Values estimated by a neural network for materials that may not exist (not first-principles results)

crystal & symmetry & case & method & energy separation between the deepest defect level and the nearest band edge [eV] \\
\hline
Cu$_2$Al$_2$TeS$_3$ & C2 & hydrogen at an interstitial site & ML-r2SCAN, against HSE06's band edges & 1.08 \\
TlTi$_6$V$_3$S$_{18}$ & C2/m & nitrogen at an interstitial site & ML-r2SCAN+rVV10, against HSE06's band edges & 0.379 \\